Output of a DFT surrogate for known or invented materials (not first-principles results)

Calculations on amorphous Hf54Ta31Sr8Ni7 oxide with ML-r2SCAN+rVV10 (remark: a learned potential made the glass) yield a volumetric mass density of 8.42 g/cm^3.
With ML-r2SCAN+rVV10, we obtain for amorphous In10P25Te65 (remark: a learned potential made the glass) a volumetric mass density of 5.22 g/cm^3.
With ML-r2SCAN+rVV10, we obtain for amorphous Sb11Ge19Se70 (remark: a learned potential made the glass) a volumetric mass density of 4.43 g/cm^3.
Calculations on amorphous Hf0.55Zr0.45O0.819N0.787 with ML-r2SCAN+rVV10 (remark: a learned potential made the glass) yield a volumetric mass density of 8.05 g/cm^3.
Calculations on amorphous Ga38S62 with ML-r2SCAN+rVV10 (remark: a learned potential made the glass) yield a volumetric mass density of 3.38 g/cm^3.
Calculations on amorphous 96.9SiO2–3.1Ta2O5 (mol%) with ML-r2SCAN+rVV10 (remark: a learned potential made the glass) yield a volumetric mass density of 2.52 g/cm^3.
With ML-r2SCAN+rVV10, we obtain for amorphous 62.6In2O3–19.5SnO2–17.9MgO (mol%) (remark: a learned potential made the glass) a volumetric mass density of 6.57 g/cm^3.
Calculations on amorphous Si21Se73Sb6 with ML-r2SCAN+rVV10 (remark: a learned potential made the glass) yield a volumetric mass density of 3.80 g/cm^3.
With ML-DFT (r2SCAN), we obtain for amorphous Co68La18Fe14 (remark: a learned potential made the glass) a volumetric mass density of 7.75 g/cm^3.
Calculations on amorphous Co75P19Zr6 with ML-DFT (r2SCAN) (remark: a learned potential made the glass) yield a volumetric mass density of 8.02 g/cm^3.
With ML-r2SCAN+rVV10, we obtain for amorphous Si89P6Y5 oxide (remark: a learned potential made the glass) a volumetric mass density of 2.37 g/cm^3.
Calculations on amorphous W61Si19S12Zr8 oxide with ML-r2SCAN+rVV10 (remark: a learned potential made the glass) yield a volumetric mass density of 4.59 g/cm^3.
With ML-r2SCAN+rVV10, we obtain for amorphous Sb61As11Te28 (remark: a learned potential made the glass) a volumetric mass density of 6.02 g/cm^3.
With ML-DFT (r2SCAN), we obtain for amorphous Mo24Co38P31B7 (remark: a learned potential made the glass) a volumetric mass density of 7.69 g/cm^3.
Calculations on amorphous 74TiO2–20HfO2–6SiO2 (mol%) with ML-r2SCAN+rVV10 (remark: a learned potential made the glass) yield a volumetric mass density of 5.02 g/cm^3.
Calculations on amorphous Sb28Si18Te54 with ML-r2SCAN+rVV10 (remark: a learned potential made the glass) yield a volumetric mass density of 5.14 g/cm^3.
Calculations on amorphous Ge30Se45S25 with ML-r2SCAN+rVV10 (remark: a learned potential made the glass) yield a volumetric mass density of 3.58 g/cm^3.
With ML-r2SCAN+rVV10, we obtain for amorphous N86Ni14 oxide (remark: a learned potential made the glass) a volumetric mass density of 3.45 g/cm^3.
With ML-r2SCAN+rVV10, we obtain for amorphous 57.6In2O3–28.8SnO2–11.2ZnO–2.4Al2O3 (mol%) (remark: a learned potential made the glass) a volumetric mass density of 6.69 g/cm^3.
Calculations on amorphous 51.2TiO2–26.8GeO2–12.2Bi2O3–9.8Nb2O5 (mol%) with ML-r2SCAN+rVV10 (remark: a learned potential made the glass) yield a volumetric mass density of 5.16 g/cm^3.
With ML-r2SCAN+rVV10, we obtain for amorphous W0.54B0.23Al0.14Sr0.09O1.228N0.691 (remark: a learned potential made the glass) a volumetric mass density of 6.08 g/cm^3.
With ML-r2SCAN+rVV10, we obtain for amorphous Sn81In10Mg9 oxide (remark: a learned potential made the glass) a volumetric mass density of 6.41 g/cm^3.
With ML-r2SCAN+rVV10, we obtain for amorphous 51.2SiO2–25Nb2O5–23.8MgO (mol%) (remark: a learned potential made the glass) a volumetric mass density of 3.42 g/cm^3.
Calculations on amorphous Bi53Ti31Hf16 oxide with ML-r2SCAN+rVV10 (remark: a learned potential made the glass) yield a volumetric mass density of 7.65 g/cm^3.